# ML estimates for possibly hypothetical materials (not simulated directly)

(100) triclinic Sr₈Li₂SiTe₃Se₈ surface (P1̄, triclinic) | ML-r²SCAN+rVV10 | VBM depth below vacuum 4.71 eV